Estimates for ideal, clean interfaces

Calculations on cubic LiZn(111)/hexagonal SrIn2P2(0001) with estimated r²SCAN+rVV10 (remark: this method failed a lab check: work of separation) yield a work of separation (WoS) of 2.3 J/m2.
With estimated r²SCAN+rVV10, we obtain for trigonal platinum diselenide (0001)/hexagonal ruthenium(10-10) a work of separation (WoS) of 2.1 J/m2.
With estimated r²SCAN+rVV10, we obtain for P63/mmc Ti(10-10) on P-3m1 Ni2In3(10-10) a work of separation (WoS) of 3.7 J/m2.
With estimated r²SCAN+rVV10, we obtain for the cobalt aluminide (110)/calcium tungstate (001) interface (remark: this method failed a lab check: a work of adhesion's change between two substrates) an interfacial cleavage energy of 0.6 J/m2.
With estimated r²SCAN+rVV10, we obtain for hexagonal PtSb(10-11)/titanium disilicide (001) [Fddd] a work of separation (WoS) of 3.1 J/m2.
With estimated r²SCAN+rVV10, we obtain for rhombohedral RbTbSe2(10-11)/trigonal selenium(10-10) a work of separation (WoS) of 0.3 J/m2.
Calculations on tetragonal NbPd3(001)/orthorhombic YGe3(010) with estimated r²SCAN+rVV10 yield a work of separation (WoS) of 4.8 J/m2.
With estimated r²SCAN+rVV10, we obtain for Ga(010) on LiTaO3(10−10) (lithium niobate structure) (remark: this method failed a lab check: a work of adhesion's change between two substrates) an interfacial cleavage energy of 0.7 J/m2.
With estimated r²SCAN+rVV10, we obtain for Fm-3m BaTe(100) on F-43m InSb(110) a work of separation (WoS) of 0.3 J/m2.
With estimated r²SCAN+rVV10, we obtain for tetragonal VNi3(112)/rhombohedral Zr3O(0001) a work of separation (WoS) of 4.8 J/m2.
With estimated r²SCAN+rVV10, we obtain for the hafnium(0001)/layered boron nitride-type boron nitride (0001) interface (remark: this method failed its lab check) an interfacial cleavage energy of 0.4 J/m2.
With estimated r²SCAN+rVV10, we obtain for the palladium(001)/B-terminated tantalum diboride (0001) interface (remark: this method has passed no lab check, and failed one on pairs that react) an interfacial cleavage energy of 4 J/m2.
With estimated r²SCAN+rVV10, we obtain for Pm-3n Mo3Ga(111) on P213 PdGa(100) a work of separation (WoS) of 3.4 J/m2.
Calculations on trigonal lead metaantimonate (10-11)/monoclinic indium tantalate (010) with estimated r²SCAN+rVV10 yield a work of separation (WoS) of 1.4 J/m2.
Calculations on the scandium(0001)/rock salt-type tantalum nitride (001) interface with estimated r²SCAN+rVV10 (remark: this method has passed no lab check, and failed one on pairs that react) yield an interfacial cleavage energy of 3.2 J/m2.
With estimated r²SCAN+rVV10, we obtain for cubic lead selenide (100)/tetragonal lead titanate (210) a work of separation (WoS) of 0.9 J/m2.
With estimated r²SCAN+rVV10, we obtain for cubic gold(100)/rhombohedral sodium bifluoride (01-12) (remark: this method failed a lab check: work of separation) a work of separation (WoS) of 0.3 J/m2.
With estimated r²SCAN+rVV10, we obtain for orthorhombic dinickel silicide (001)/rhombohedral barium hexafluorostannate (10-10) (remark: this method failed a lab check: work of separation) a work of separation (WoS) of 0.5 J/m2.
With estimated r²SCAN+rVV10, we obtain for Im-3m Li(110) on Pca21 ZrO2(110) (remark: this method failed a lab check: work of separation) a work of separation (WoS) of 1.7 J/m2.
Calculations on monoclinic HZO(001) [ferroelectric hafnia (100)]/cubic lead telluride (100) with estimated r²SCAN+rVV10 yield a work of separation (WoS) of 0.5 J/m2.
With estimated r²SCAN+rVV10, we obtain for cubic lanthanum bismuthide (100)/tetragonal TaRu(111) a work of separation (WoS) of 2.3 J/m2.
With estimated r²SCAN+rVV10, we obtain for Pm-3n Nb3Sn(110) on Pbcm TlF(100) (remark: this method failed a lab check: work of separation) a work of separation (WoS) of 1.4 J/m2.
Calculations on P-3m1 Tm2O2S(0001) on I41/amd YVO4(100) with estimated r²SCAN+rVV10 yield a work of separation (WoS) of 0.9 J/m2.
With estimated r²SCAN+rVV10, we obtain for hexagonal Y5Si3(0001)/orthorhombic titanium digermanide (001) a work of separation (WoS) of 2.3 J/m2.